Compound & Space group & Method & Ratio of absorption cross-section to particle volume for a small sphere suspended in water at wavelengths of 400 to 700 nm [μm²/μm³] \\
\hline
B24 Mn3 Sr1 & #123 & ML-r2SCAN & 10 \\
IrPtSi & Pnma & ML-r2SCAN & 14 \\
Ge2 Sc1 W1 & #65 & ML-r2SCAN & 12 \\
Au3 Bi1 Ir4 & #174 & ML-r2SCAN & 13 \\
Cu10 Nb1 Y1 & #47 & ML-r2SCAN & 19 \\
B1 Co5 Ni4 & #83 & ML-r2SCAN & 14 \\
Ga1 Mn1 Sc1 & #74 & ML-r2SCAN & 20 \\
Ag24 Ge1 Mg1 Pt9 Si2 & #69 & ML-r2SCAN & 24 \\
HfNbSb & I4/mmm & ML-r2SCAN & 14 \\
Sc3 Se6 Y2 & #166 & ML-r2SCAN+rVV10 & 8.7 \\
MgIn6B5 & C2/m & ML-r2SCAN & 11 \\
Ba3 Ca12 Rh1 Ta2 Zn9 & #164 & ML-r2SCAN & 33 \\
Cr1 Mn3 Ta2 & #123 & ML-r2SCAN & 8.4 \\
Al7 Hf2 Ni17 Sc1 Sn2 & #99 & ML-r2SCAN & 18 \\
Ca4 Cu1 Ir2 & #166 & ML-r2SCAN & 21 \\
Ba4 Ge1 Pt3 & #25 & ML-r2SCAN & 16 \\